Machine-learning estimates (not simulated directly)

intermetallic Y5Ir2In4 in Pbam was studied in ML-r²SCAN, where its electron-phonon resistivity at 300 K equals 53 μΩ-cm.
erbium aluminum telluride (ErAlTe) in P-3m1 was studied in ML-r²SCAN, where its electron-phonon resistivity at 300 K equals 78 μΩ-cm.
intermetallic La5MgAl3 in P63/mcm was studied in ML-r²SCAN, where its electron-phonon resistivity at 300 K equals 183 μΩ-cm.
intermetallic LaSc2Cu9 in P63/mmc was studied in ML-r²SCAN, where its electron-phonon resistivity at 300 K equals 41.4 μΩ-cm.